Approximate values from a learned model for materials that may not exist

Ba₂Fe₂OSe₂F₂ (space group I4/mmm) / ML-HSE06 / electronic permittivity: 4.71
SnSbPSe3S3 (space group Pmma) / ML-r²SCAN and r²SCAN+rVV10 / electronic permittivity: 8.2
V3(O2)F13 (space group Pnma) / ML-r²SCAN+U and HSE06 / electronic permittivity: 2.42
CaScAsSe (space group R3m) / ML-r²SCAN and r²SCAN+rVV10 / electronic permittivity: 9.2
Li₄Mg₄AlGa₃P₈ (space group R3m) / ML-HSE06 / electronic permittivity: 7.62
Gd₂Cu(SeO₄)₂(TeO₃)₂ (space group Amm2) / ML-HSE06 / electronic permittivity: 3.47
Sr₃CdHf₄O₁₂ (space group Im3̄m) / ML-HSE06 / electronic permittivity: 3.97
Rb₂Ba₅Mn₂Sn₉S₂₀ (space group P1̄) / ML-HSE06 / electronic permittivity: 6.31
LiFeTi₂O₆ (space group Pmc2₁) / ML-PBE0 / electronic permittivity: 5.11
MoO₂Br₂ (space group Cc) / ML-r2SCAN / electronic permittivity: 5.07
NiP₂O₆ (space group Cc) / ML-r2SCAN / electronic permittivity: 2.83
GaLuTiO₅ (space group Pbam) / ML-HSE06 / electronic permittivity: 4.19
Tl3CrSe3 (space group P21/m) / ML-r2SCAN / electronic permittivity by r2SCAN: 12.6
Cs₇Ho₃Te₆Se₂ (space group P1̄) / ML-r2SCAN / electronic permittivity by r2SCAN: 4.11
La2WO5 (space group I4/m) / ML-r2SCAN / electronic permittivity by r2SCAN: 5.35
K₂ZrF₆ (space group P321) / ML-HSE06 / electronic permittivity: 2.00
C₁₄H₈Nb₂O₆Ge (space group P1̄) / ML-r²SCAN and r²SCAN+rVV10 / electronic permittivity: 3.57
La₅O₄F₇ (space group C2) / ML-r2SCAN / electronic permittivity by r2SCAN: 3.23
W5TeO18 (space group P-3) / ML-r²SCAN+U and HSE06 / electronic permittivity: 5.20
Hf₃RuSe₈ (space group Immm) / ML-HSE06 / electronic permittivity: 10.6
CuZnTa2O7 (space group C2) / ML-PBEsol+U, on the structure from r²SCAN+U / electronic permittivity: 5.47
Ca₃Sn₅Se₉O₄ (space group C2/c) / ML-r²SCANh / electronic permittivity: 6.48
CH₃BH₃ (space group Cmc2₁) / ML-r2SCAN / electronic permittivity by r2SCAN: 2.39
NiAg₂GeS₄ (space group I222) / ML-r2SCAN / electronic permittivity: 8.8